Rough figures, taken from calculations and perturbed at random

monoclinic HfO2, Sr on Hf's site next to Ti on Hf's site / approximate HSE06 / fixed-charge binding energy for Sr_Hf(-2) + Ti_Hf(-1) → Sr_Hf–Ti_Hf(-3): -0.06 eV
wurtzite AlN (space group P63mc), B_Al substitutional defect directly beside the V_N defect / approximate HSE06 (remark: B_Al–v_N can rearrange into a lower defect) / pair binding energy (B_Al(0) + v_N(+2) → B_Al–v_N(+2)): 1.8 eV
wurtzite ZnO, S_O substitution beside Cu in place of one Zn atom / approximate HSE06 (remark: Cu_Zn–S_O can rearrange into a lower defect) / binding energy (positive if they attract) (between neutral defects): -0.38 eV
4H-SiC (space group P63mc), P in place of one C atom next to an O interstitial / approximate HSE06 (remark: P_C–O_i(+1) is lower with its parts further apart) / binding energy (positive if they attract) (Fermi level at mid-gap): 0.03 eV
Hf0.5Zr0.5O2 in hafnia's polar orthorhombic form, with Hf and Zr in alternate (001) planes, C-on-O substitution next to Si substituting for Hf / approximate HSE06 (remark: some electrons of Si_Hf(-2) may be the host's own) / binding energy for E_F pinned at the conduction band's bottom: -0.28 eV
rock-salt MgO, complex of a single Al atom replacing Mg and a single Mg vacancy at nearest-neighbour separation / approximate HSE06 / reaction energy gain for Al_Mg(+1) + v_Mg(0) → Al_Mg–v_Mg(+1): -0.12 eV
monoclinic ZrO2 (space group P21/c), nearest-neighbor pair of substitutional N on the O sublattice and Ge at a Zr site / approximate HSE06 (remark: Ge_Zr–N_O(+5) has rearranged away from the named sites) / complex binding energy, Ge_Zr(0) + N_O(+5) → Ge_Zr–N_O(+5): 1.8 eV
corundum (Al2O3), Ge atom occupying an Al site next to a vacancy on the Al site / approximate HSE06 (remark: Ge_Al–v_Al(-4) may not be converged; Ge_Al–v_Al can rearrange into a lower defect; v_Al can rearrange into a lower defect) / complex binding energy for total charge -4: -0.31 eV
zinc-blende SiGe (space group F-43m), B_Si-V_Si complex, an ordered alloy / approximate HSE06 (remark: B_Si–v_Si can rearrange into a lower defect; B_Si(-1) can rearrange into a lower defect) / energy lowering upon pairing, B_Si(-1) + v_Si(+1) → B_Si–v_Si(0): 0.76 eV
CuAu-I ordered InGaAs2 (space group P-4m2), Zn substituting for Ga beside Zn in place of one Ga atom, an ordered alloy / approximate HSE06 / binding energy at E_F = the conduction band's bottom: -0.04 eV
wurtzite GaN, Ca occupying one Ga site and the Mn_Ga substitutional defect side by side / approximate HSE06 / binding energy (positive if they attract) (between neutral defects): 1.53 eV
diamond cubic Si (space group Fd-3m), interstitial Na beside a Ga_Si substitution / approximate HSE06 / charge-conserving binding energy for Ga_Si(-1) + Na_i(+1) → Ga_Si–Na_i(0): 0.51 eV
InGaZnO4 (space group P2/m), nearest-neighbor pair of substitutional W on the In sublattice and Ga at a Zn site, an ordered alloy / approximate HSE06 (remark: Ga_Zn–W_In(+4) may not be converged; W_In(+3) may not be converged) / energy lowering upon pairing, Ga_Zn(+1) + W_In(+3) → Ga_Zn–W_In(+4): -0.9 eV
bixbyite In2O3 (space group Ia-3), Si on In's site next to interstitial F / approximate HSE06 (remark: the host may rearrange around Si_In–F_i(+1); Si_In–F_i can rearrange into a lower defect; F_i(+1) can rearrange into a lower defect; F_i can rearrange into a lower defect) / binding energy for E_F pinned at the host's own trapped hole's level: 1.01 eV
alpha-quartz SiO2, Hf substituting for Si immediately neighbouring one Ga atom in place of a host Si atom / approximate HSE06 (remark: Ga_Si–Hf_Si(+1) has rearranged away from the named sites; the host may rearrange around Ga_Si–Hf_Si(+1)) / fixed-charge binding energy for Ga_Si(+1) + Hf_Si(0) → Ga_Si–Hf_Si(+1): 0.08 eV
Ge-I, P on Ge's site next to interstitial O / approximate HSE06 / complex binding energy, P_Ge(+1) + O_i(0) → P_Ge–O_i(+1): 0.6 eV
zinc-blende InP, P vacancy beside a Sn_In substitution / approximate HSE06 / binding energy evaluated at the conduction band's bottom: 0.89 eV
β-Si3N4, O atom occupying a N site next to O replacing a N atom / approximate HSE06 / pair binding energy at total charge +2: -0.86 eV
quartz-type GeO2, complex of Hf on the Ge site and Si at a Ge site / approximate HSE06 / binding energy with the Fermi level at the conduction band's bottom: -0.32 eV
zircon-type HfSiO4, nearest-neighbor pair of a silicon vacancy and titanium on the hafnium site / approximate HSE06 (remark: Ti_Hf–v_Si can rearrange into a lower defect; v_Si can rearrange into a lower defect) / complex binding energy for total charge -3: 1.23 eV
β-Ga2O3, Ge_Ga substitution beside chlorine replacing an oxygen atom / approximate HSE06 / equilibrium binding energy at the host's own trapped hole's level: -1.11 eV